Estimates, from a fitted model

Columns: ML-estimated lattice thermal conductivity [W/m·K]; ML-estimated average volume per atom [Å³]; ML-estimated bulk modulus [gigapascals]
B2Te3: 5.5 25.2 23
Pm-3m ZrBa1.8Hg1.2: 1.39 35.1 27
Ag2HfO3: 4.02 14.10 120
NaFeSb: 2.84 21.9 43
Cs2AgP: 0.72 34.5 18
P-3m1 VTlS2: 2.08 20.5 52
IrSiS: 25.8 15.59 180
RuGe0.3Sb2Te0.7: 1.67 23.3 90
SnAgCe: 2.46 25.7 63
Pnma BaAg2Te2: 0.425 29.7 39
Ce0.0178La0.8722Fe4Sb12.02: 1.49 22.4 90
Cd0.98Ni0.02O: 5.9 12.91 150
RuSi0.75Ge0.25: 7.8 13.16 200
HfFe4Os: 7.6 13.48 200
In8As7Sb: 10.5 28.7 58
Sn5Sm6Ni6Ga2Be: 2.16 19.82 90